yttrium silicon oxide glass (Si/(Y+Si) = 0.45) by ML-r2SCAN+rVV10 (remark: a learned potential made the glass) => formation energy per atom -3.49 eV atom⁻¹